Surrogate-model predictions for possibly hypothetical materials (not first-principles results):

| formula | space group | case | method | remark | result |
|---|---|---|---|---|---|
| AgBiIn4O8 | #13 | - | ML-r²SCAN+rVV10 | - | bulk elastic modulus 135 GPa |
| Hf5V15Ge16 | Pbam | (110) surface | an ML model of the study of adsorption in HSE06 (starting from r²SCAN's structures) | - | oxygen adsorption energy calculated with the HSE06 hybrid functional -2.3 eV |
| NiSO3·5H2O | #1 | - | ML-r2SCAN | - | total (electronic + ionic) dielectric constant 5.6 |
| Sc21Bi7W7N8 | #119 | - | ML-r2SCAN | - | estimated band gap 0.0 eV |
| Ag9B4Pd4Pt3 | #160 | (10-11) slab | an ML model of the study of adsorption in HSE06 (starting from r²SCAN's structures) | - | oxygen adsorption energy calculated with the HSE06 hybrid functional 0.5 eV |
| SnReF6 | Fm-3m | - | ML-HSE06 | - | estimated band gap 3.9 eV |
| Ca3Cu2Al7 | #166 | (10-11) slab | ML-r2SCAN | - | E_vac − EF 3.0 eV |
| In3Bi2BO9 | P-3 | - | ML-r2SCAN | - | electron effective mass m* 0.8 m0 |
| Dy2CaGeO6 | #14 | - | ML-HSE06 | - | total (electronic + ionic) dielectric constant 18 |
| SrLa7In8Ir32 | P3 | (02-21) surface | ML-r²SCAN+rVV10 | - | specific surface energy 2.0 J/m² |
| TcCa on amorphous SiO2 | - | - | ML-r2SCAN | a learned potential made the glass; this method failed a lab check | effective work function (EWF) 3.0 eV |
| Ti3Y22Hg5 | P4 | (001) surface | ML-RPBE | - | RPBE-calculated oxygen adsorption energy ΔE_O* -3.4 eV |
| ordered Cs0.5K0.5SnBi | #156 | interstitial K diffusion, ion charge: 3, path: the easiest | ML-r²SCAN+rVV10 on a learned potential's paths | - | migration barrier 0.3 eV |
| PbTiO3/AgNbO3 interface grown on SrTiO3(001) | - | - | an ML model of a dielectric-dependent hybrid with spin–orbit coupling | this method failed a lab check | conduction-band edge of AgNbO3 above that of PbTiO3 -0.5 eV |
| Ir4Si5(100)/CuInO2(01-12) Schottky contact | - | - | ML-r²SCAN+rVV10 with HSE06 band edges | this method failed a lab check | ΦBn 0.3 eV |
| BaAu2(SO4)4 | #12 | - | ML-r2SCAN | - | electronic dielectric constant 3.0 |
| monolayer HfS2 on CoSi2(111) | - | - | ML-r²SCAN+rVV10 with HSE06 band edges | this method failed a lab check | ΦBn 0.4 eV |
| Sr7Ti3PdPt3O21 | P21/c | - | ML-r2SCAN | - | formation energy from the elements -2.5 eV per atom |
| monolayer antimonene on NiAl(110) | - | - | ML-r²SCAN+rVV10 with HSE06 band edges | this method failed a lab check | ΦBn 0.7 eV |
| SrCuSi | #14 | - | ML-r2SCAN | - | Drude plasma energy ħΩ_p 2.1 eV |
| Li12Cu3AuO8 | #2 | - | ML-evGW0 | - | estimated band gap 2.9 eV |
| Pnma PtSi(011) on P63/mmc ZrNi3(0001), fit 2 | - | - | ML-r²SCAN+rVV10 | this method failed a lab check | W_sep 3.6 J/m² |
| CaCd3S4 | #215 | temperature: 300 | ML-r²SCAN+rVV10 | - | isotopically pure average lattice thermal conductivity at 300 K (r2SCAN, BTE) 4 W m⁻¹ K⁻¹ |
| RaAg2F4 | Pnma | (010) surface | ML-r2SCAN | - | specific surface energy 0.4 J/m² |
| Hg4MgSe5 | I-4 | Hg on Se's site | ML-r²SCAN+rVV10 with HSE06 band edges | further charges may be stable | (+1/0) defect level above the top of the valence band 0.5 eV |
| Ni3Ru | #139 | - | ML-r2SCAN | - | formation energy from the elements 0.1 eV per atom |
| amorphous Si64Nb26Ca10 oxide | - | - | ML-r²SCAN+rVV10 | a learned potential made the glass | volumetric mass density 2.9 g/cm^3 |
| GaNbSbO5 | #2 | - | ML-r²SCAN+rVV10 | - | Drude plasma energy ħΩ_p 1.6 eV |
| InP/In0.0625Ga0.9375As0.9375P0.0625 interface grown on Al0.1875Ga0.8125As(001) | - | - | ML-HSE06 with spin–orbit coupling | this method failed a lab check | conduction-band edge of In0.0625Ga0.9375As0.9375P0.0625 above that of InP 0.1 eV |
| BaLaAuSe3 | #63 | - | ML-r²SCAN+rVV10 | without LO-TO splitting | top zone-centre optical mode 174 cm⁻¹ |
| Sr2Ge (distrontium germanide) | #62 | interstitial Sr diffusion, path: the easiest | ML-r²SCAN on a learned potential's paths | - | migration barrier 0.2 eV |
| Co(VO)2(GeO4)2 | P-3m1 | - | ML-HSE06 | - | electronic dielectric constant 3.9 |